Surrogate-model predictions (not simulated directly):

When the InGaAs (In fraction 0.75)/GaAsSb (Sb fraction 0.875) heterojunction on a (110) Al₀.₂₅Ga₀.₇₅Sb substrate is calculated with ML-HSE06 + SOC (remark: this method failed a lab check), the valence band offset ΔE_v (positive if lower in GaAs₀.₁₂₅Sb₀.₈₇₅) is -0.49 eV. We ran ML-r2SCAN meta-GGA on Sc₂TiZn₂Ir₄Pt₂ (space group P1) and found that its shear modulus of elasticity is 87 GPa.